{"formula": "Ge7SiF32", "sg": "I-43m", "case": "at 300 K", "xc": "ML-DFT (r2SCAN)", "isotopically pure lattice thermal conductivity [W/(m K)]": 0.75}
{"formula": "GeNbO4", "sg": "No. 2", "xc": "ML-DFT (r2SCAN)", "mean lattice thermal conductivity with one isotope of each element at 300 K by the Boltzmann equation in r2SCAN [W/(m K)]": 4.2}
{"formula": "Mg2HgSeO2", "sg": "No. 62", "xc": "ML-r2SCAN+rVV10", "mean lattice thermal conductivity with one isotope of each element at 300 K by the Boltzmann equation in r2SCAN [W/(m K)]": 3.3}
{"formula": "Ba2MnO3", "sg": "No. 20", "case": "evaluated at temperature T = 300 K", "xc": "ML-DFT (r2SCAN)", "isotopically pure lattice thermal conductivity [W/(m K)]": 1.70}
{"formula": "LaAgTa2O7", "sg": "No. 91", "case": "temperature: 300", "xc": "ML-DFT (r2SCAN)", "mean lattice thermal conductivity with one isotope of each element at 300 K by the Boltzmann equation in r2SCAN [W/(m K)]": 1.82}
{"formula": "MgCdF4", "sg": "No. 129", "case": "temperature: 300", "xc": "ML-DFT (r2SCAN)", "mean lattice thermal conductivity with one isotope of each element at 300 K by the Boltzmann equation in r2SCAN [W/(m K)]": 4.7}
{"formula": "K4Tb3BPd4O12", "sg": "No. 31", "case": "evaluated at temperature T = 300 K", "xc": "ML-DFT (r2SCAN)", "isotopically pure lattice thermal conductivity [W/(m K)]": 2.15}
{"formula": "Cd2HgSe3", "sg": "Imm2", "case": "at 300 K", "xc": "ML-r2SCAN+rVV10", "isotopically pure lattice thermal conductivity [W/(m K)]": 0.99}
{"formula": "YNbIr2Sb2", "sg": "No. 31", "case": "evaluated at temperature T = 300 K", "xc": "ML-DFT (r2SCAN)", "isotopically pure lattice thermal conductivity [W/(m K)]": 8.5}
{"formula": "Li2Ca2Mn2O7", "sg": "No. 1", "case": "evaluated at temperature T = 300 K", "xc": "ML-r2SCAN+U", "isotopically pure lattice thermal conductivity [W/(m K)]": 3.9}
{"formula": "CoGe(BO3)2", "sg": "No. 148", "case": "evaluated at temperature T = 300 K", "xc": "ML-r2SCAN+U", "isotopically pure lattice thermal conductivity [W/(m K)]": 19.0}
{"formula": "BaCa2H6", "sg": "No. 30", "case": "evaluated at temperature T = 300 K", "xc": "ML-DFT (r2SCAN)", "isotopically pure lattice thermal conductivity [W/(m K)]": 4.4}
{"formula": "Ho2SeS2", "sg": "No. 15", "case": "temperature: 300", "xc": "ML-r2SCAN+rVV10", "mean lattice thermal conductivity with one isotope of each element at 300 K by the Boltzmann equation in r2SCAN [W/(m K)]": 3.8}
{"formula": "LiZn8Ga4Ag3Se16", "sg": "No. 7", "xc": "ML-DFT (r2SCAN)", "mean lattice thermal conductivity with one isotope of each element at 300 K by the Boltzmann equation in r2SCAN [W/(m K)]": 2.10}
{"formula": "MgZnF4", "sg": "No. 65", "case": "evaluated at temperature T = 300 K", "xc": "ML-r2SCAN+U", "isotopically pure lattice thermal conductivity [W/(m K)]": 11.7}
{"formula": "LaBe3N3", "sg": "No. 1", "case": "evaluated at temperature T = 300 K", "xc": "ML-DFT (r2SCAN)", "isotopically pure lattice thermal conductivity [W/(m K)]": 9.0}
{"formula": "Al4SnGe2Bi2Te6", "sg": "No. 15", "case": "temperature: 300", "xc": "ML-r2SCAN+rVV10", "mean lattice thermal conductivity with one isotope of each element at 300 K by the Boltzmann equation in r2SCAN [W/(m K)]": 2.59}
{"formula": "Cu2Ge(PO4)2(OH)2·4H2O", "sg": "No. 14", "case": "evaluated at temperature T = 300 K", "xc": "ML-DFT (r2SCAN)", "isotopically pure lattice thermal conductivity [W/(m K)]": 2.27}
{"formula": "zirconium fluoride", "sg": "No. 2", "case": "evaluated at temperature T = 300 K", "xc": "ML-DFT (r2SCAN)", "isotopically pure lattice thermal conductivity [W/(m K)]": 3.4}
{"formula": "Lu2GeO5", "sg": "No. 15", "case": "evaluated at temperature T = 300 K", "xc": "ML-DFT (r2SCAN)", "isotopically pure lattice thermal conductivity [W/(m K)]": 2.92}
{"formula": "CaTi3O7", "sg": "No. 11", "xc": "ML-DFT (r2SCAN)", "mean lattice thermal conductivity with one isotope of each element at 300 K by the Boltzmann equation in r2SCAN [W/(m K)]": 3.5}
{"formula": "MgIn4Se7", "sg": "No. 7", "case": "temperature: 300", "xc": "ML-DFT (r2SCAN)", "mean lattice thermal conductivity with one isotope of each element at 300 K by the Boltzmann equation in r2SCAN [W/(m K)]": 1.54}
{"formula": "Cu2Ga2O3S", "sg": "C2", "xc": "ML-DFT (r2SCAN)", "mean lattice thermal conductivity with one isotope of each element at 300 K by the Boltzmann equation in r2SCAN [W/(m K)]": 3.9}
{"formula": "Fe2SrZnS4", "sg": "No. 121", "case": "evaluated at temperature T = 300 K", "xc": "ML-DFT (r2SCAN)", "isotopically pure lattice thermal conductivity [W/(m K)]": 2.22}
{"formula": "LaOF", "sg": "P3", "case": "at 300 K", "xc": "ML-DFT (r2SCAN)", "isotopically pure lattice thermal conductivity [W/(m K)]": 4.1}
{"formula": "NaVFeNi2O7", "sg": "P21/m", "case": "at 300 K", "xc": "ML-DFT (r2SCAN)", "isotopically pure lattice thermal conductivity [W/(m K)]": 4.5}
{"formula": "K3Er2IrS6", "sg": "No. 12", "xc": "ML-DFT (r2SCAN)", "mean lattice thermal conductivity with one isotope of each element at 300 K by the Boltzmann equation in r2SCAN [W/(m K)]": 3.3}
{"formula": "CaFe2(P2O7)2", "sg": "No. 2", "case": "evaluated at temperature T = 300 K", "xc": "ML-r2SCAN+U", "isotopically pure lattice thermal conductivity [W/(m K)]": 2.42}
{"formula": "La4MgSi2SeO12", "sg": "No. 7", "case": "evaluated at temperature T = 300 K", "xc": "ML-DFT (r2SCAN)", "isotopically pure lattice thermal conductivity [W/(m K)]": 1.72}
{"formula": "MgHgAuAlO4", "sg": "P2/m", "case": "at 300 K", "xc": "ML-DFT (r2SCAN)", "isotopically pure lattice thermal conductivity [W/(m K)]": 17.6}
{"formula": "Tm2GeTe4", "sg": "No. 13", "case": "temperature: 300", "xc": "ML-r2SCAN+rVV10", "mean lattice thermal conductivity with one isotope of each element at 300 K by the Boltzmann equation in r2SCAN [W/(m K)]": 0.89}
{"formula": "Li4Sr2MgSi2P6", "sg": "No. 12", "xc": "ML-DFT (r2SCAN)", "mean lattice thermal conductivity with one isotope of each element at 300 K by the Boltzmann equation in r2SCAN [W/(m K)]": 2.32}